# ML estimates for materials that may not exist

compound, symmetry, functional, result
CaAl2O4, P63, ML-r2SCAN, direction-averaged coefficient of linear thermal expansion (CLTE) at 300 K 6.5 ppm/K
Ba7ZrW4N16, Pm, "ML-r2SCAN, quasi-harmonic to first order", mean linear thermal expansion coefficient at 300 K from r2SCAN 9.1 ppm/K
CoAl2BO6, Pnma, ML-r2SCAN, direction-averaged coefficient of linear thermal expansion (CLTE) at 300 K 4.9 ppm/K
Fe2Rh21B6, Fm-3m, ML-r2SCAN, direction-averaged coefficient of linear thermal expansion (CLTE) at 300 K 8.9 ppm/K